Surrogate-model predictions

AlN (space group P63mc), interstitial Ti (Ti(i)) diffusion, wurtzite, 4+ charge state
functional: estimated HSE06 hybrid DFT
migration barrier: 2.07 eV

SiO2 (space group P3221), Cr migration by the interstitial mechanism, α-quartz, charge +1
functional: surrogate r2SCAN meta-GGA
migration barrier: 0.33 eV

InP (space group F-43m), vacancy-assisted diffusion of substitutional Cl on P sites, zinc-blende, 3+ charge state
functional: ML-HSE06 hybrid DFT
migration barrier: 2.29 eV

C (space group Fd-3m), I migration by the interstitial mechanism, diamond-cubic, charge 0
functional: ML-estimated r2SCAN meta-GGA
migration barrier: 5.55 eV

SiC (space group P63mc), Mn migration by the interstitial mechanism, 4H, charge +3
functional: surrogate r2SCAN meta-GGA
migration barrier: 2.9 eV

ZnO (space group P63mc), interstitial Ni (Ni(i)) diffusion, wurtzite, 3+ charge state
functional: surrogate r2SCAN meta-GGA
migration barrier: 0.85 eV

ZnS (space group F-43m), vacancy-assisted diffusion of substitutional Ge on Zn sites, zinc-blende, 2- charge state
functional: ML-estimated r2SCAN meta-GGA
migration barrier: 1.61 eV

GeO2 (space group P3121), interstitial Mn (Mn(i)) diffusion, α-quartz, 1+ charge state
functional: ML-r2SCAN meta-GGA
migration barrier: 0.38 eV

GaN (space group P63mc), Lu migration by the vacancy mechanism, wurtzite, on Ga's site, paired with a vacancy of Ga, charge -3
functional: estimated r2SCAN meta-GGA
migration barrier: 2.44 eV

YOF (space group R-3m), Ti migration by the interstitial mechanism, rhombohedral, charge +4
functional: surrogate r2SCAN meta-GGA
migration barrier: 2.02 eV

AlAs (space group F-43m), vacancy-assisted diffusion of substitutional Zr on Al sites, zinc-blende, 2- charge state
functional: ML-estimated HSE06 hybrid DFT
migration barrier: 1.99 eV

ZnTe (space group F-43m), vacancy-assisted diffusion of substitutional Y on Zn sites, zinc-blende, 1- charge state
functional: ML-predicted r2SCAN meta-GGA
migration barrier: 1.45 eV

CdTe (space group F-43m), interstitial La (La(i)) diffusion, zinc-blende, 1+ charge state
functional: surrogate r2SCAN meta-GGA
migration barrier: 1 eV

GaAs (space group F-43m), interstitial vanadium diffusion, zinc-blende, neutral charge state
functional: ML-HSE06 hybrid DFT
migration barrier: 1.13 eV

BN (space group F-43m), Ge migration by the interstitial mechanism, zinc-blende, charge +2
functional: ML-estimated r2SCAN meta-GGA
migration barrier: 2.8 eV

Si (space group Fd-3m), Ti migration by the vacancy mechanism, diamond-cubic, on Si's site, paired with a vacancy of Si, charge 0
functional: ML-predicted r2SCAN meta-GGA
migration barrier: 1.76 eV

WSe2 (space group P63/mmc), interstitial Sn (Sn(i)) diffusion, bulk 2H, neutral charge state
functional: ML-predicted HSE06 hybrid DFT
migration barrier: 1.22 eV

BAs (space group F-43m), interstitial Ru (Ru(i)) diffusion, zinc-blende, 1+ charge state
functional: ML-r2SCAN meta-GGA
migration barrier: 1.95 eV

Y2O3 (space group Ia-3), vacancy-assisted diffusion of substitutional As on O sites, bixbyite, 1+ charge state
functional: estimated r2SCAN meta-GGA
migration barrier: 2.12 eV

TiO2 (space group P42/mnm), Cl migration by the vacancy mechanism, rutile, on O's site, paired with a vacancy of O, charge +1
functional: ML-estimated HSE06 hybrid DFT
migration barrier: 2.6 eV

SrTiO3 (space group I4/mcm), Nb migration by the interstitial mechanism, tetragonal, charge +2
functional: ML-estimated HSE06 hybrid DFT
migration barrier: 2.19 eV

TiN (space group Fm-3m), vacancy-assisted diffusion of substitutional Pd on N sites, rock-salt
functional: surrogate r2SCAN meta-GGA
migration barrier: 3.35 eV

Y3Al5O12 (space group Ia-3d), vacancy-assisted diffusion of substitutional S on O sites, garnet, 2+ charge state
functional: ML-predicted r2SCAN meta-GGA
migration barrier: 1.9 eV

ZnSe (space group F-43m), vacancy-assisted diffusion of substitutional C on Se sites, zinc-blende, 2- charge state
functional: surrogate r2SCAN meta-GGA
migration barrier: 2.28 eV

YF3 (space group Pnma), interstitial W (W(i)) diffusion, orthorhombic, 3+ charge state
functional: surrogate r2SCAN meta-GGA
migration barrier: 2.07 eV

GaSb (space group F-43m), vacancy-assisted diffusion of substitutional Cu on Ga sites, zinc-blende, 1+ charge state
functional: surrogate r2SCAN meta-GGA
migration barrier: 1.38 eV

GaP (space group F-43m), interstitial vanadium diffusion, zinc-blende, 2+ charge state
functional: ML-predicted r2SCAN meta-GGA
migration barrier: 1.41 eV

CaF2 (space group Fm-3m), interstitial Pt (Pt(i)) diffusion, fluorite-type, 2+ charge state
functional: estimated HSE06 hybrid DFT
migration barrier: 2.27 eV

MgO (space group Fm-3m), interstitial Sc (Sc(i)) diffusion, rock-salt, 3+ charge state
functional: ML-r2SCAN meta-GGA
migration barrier: 2.31 eV

SnO2 (space group P42/mnm), interstitial C (C(i)) diffusion, rutile, 2+ charge state
functional: ML-predicted HSE06 hybrid DFT
migration barrier: 1.24 eV

ZrO2 (space group P21/c), interstitial Sn (Sn(i)) diffusion, monoclinic, 2+ charge state
functional: ML-r2SCAN meta-GGA
migration barrier: 2.48 eV

In2O3 (space group Ia-3), vacancy-assisted diffusion of substitutional As on O sites, bixbyite, 1+ charge state
functional: ML-predicted HSE06 hybrid DFT
migration barrier: 2.33 eV